Estimated by a model fitted to DFT

According to estimated DFT (r2SCAN), carbon-vacancy-assisted migration of carbon-site hydrogen in 3C-silicon carbide (1+ charge state) has a migration barrier of 2.79 eV.
At the estimated hybrid DFT (HSE06) level, Si on Ga's site next to interstitial Ni in wurtzite GaN (P63mc) shows a complex binding energy (Si_Ga^• + Ni_i^× ⇌ (Si_Ga–Ni_i)^•, positive means attraction) of 0.05 eV.
At the ML-hybrid DFT (HSE06) level, N on O's site next to Se on O's site in ceria (CeO2) (Fm-3m) (remark: shallow levels aren't counted) shows a (-1/+1) transition level above the valence band of 2.04 eV.
According to ML-estimated hybrid DFT (HSE06), F on O's site next to interstitial Cl in beta-Ga2O3 (C2/m) has a complex binding energy (neutral pair from neutral constituents, positive means attraction) of 1.82 eV.
According to surrogate DFT (r2SCAN), hafnium-vacancy-assisted migration of hafnium-site yttrium in polar orthorhombic hafnium oxide (5- charge state) has a migration barrier of 2.87 eV.
According to estimated hybrid DFT (HSE06), Pd on Si's site next to interstitial Ni in diamond cubic Si (Fd-3m) (remark: shallow levels aren't counted) has a (0/+1) donor level above the valence band of 0.27 eV.
At the surrogate hybrid DFT (HSE06) level, aluminum-vacancy-assisted migration of aluminum-site phosphorus in corundum alumina (1- charge state) shows a migration barrier of 2.73 eV.
According to ML-estimated hybrid DFT (HSE06), a defect pair of a boron substitutional on magnesium and a zinc substitutional on magnesium in B1 magnesium oxide (remark: shallow levels aren't counted) has a (-1/0) acceptor level above the valence band of 5.94 eV.
At the ML-hybrid DFT (HSE06) level, Mg migration by the interstitial mechanism in Y2O3 (Ia-3) (bixbyite, charge 0) shows a migration barrier of 1.09 eV.
According to estimated hybrid DFT (HSE06), a defect pair of vanadium at a substitutional site and the hydrogen interstitial in cubic diamond (carbon) has a complex binding energy (E_F = E_v + E_g/2, positive means attraction) of 1.9 eV.
At the ML-hybrid DFT (HSE06) level, a defect pair of a sodium substitutional on silicon and a titanium substitutional on silicon in β-silicon nitride (remark: shallow levels aren't counted) shows a (-3/-2) triple acceptor level above the valence band of 2.5 eV.
According to surrogate hybrid DFT (HSE06), Mn on Ga's site next to interstitial K in zinc-blende GaAs (F-43m) has a complex binding energy (Mn_Ga^× + K_i^• ⇌ (Mn_Ga–K_i)^•, positive means attraction) of 0.26 eV.
According to estimated hybrid DFT (HSE06), Hf on Ga's site next to interstitial F in InGaZnO4 (P2/m) (an ordered alloy) has a complex binding energy (Hf_Ga^• + F_i^• ⇌ (Hf_Ga–F_i)^••, positive means attraction) of 0.11 eV.
According to ML-predicted hybrid DFT (HSE06), a defect pair of the beryllium interstitial and the manganese interstitial in alpha-quartz germanium dioxide (P3121, No. 152) has a complex binding energy (Be_i^× + Mn_i^× ⇌ (Be_i–Mn_i)^×, positive means attraction) of 1.11 eV.
According to ML-hybrid DFT (HSE06), a defect pair of a barium substitutional on zirconium and the hydrogen interstitial in m-zirconia (remark: shallow levels aren't counted) has a (-3/-1) transition level above the valence band of 4.29 eV.
At the ML-hybrid DFT (HSE06) level, a defect pair of a bromine substitutional on oxygen and the iron interstitial in bixbyite indium oxide (Ia-3, No. 206) (remark: shallow levels aren't counted) shows a (+3/+4) transition level above the valence band of 0.34 eV.